monoclinic nickel iron telluride NiFe$_{3}$Te$_{4}$ in Cm, #8 | ML-r2SCAN meta-GGA | mean-field transition temperature T$_{MF}$: 833 K
monoclinic YAsO$_{3}$ in P2$_{1}$/m, #11 | ML-HSE06 hybrid DFT | estimated band gap with SOC: 3.83 eV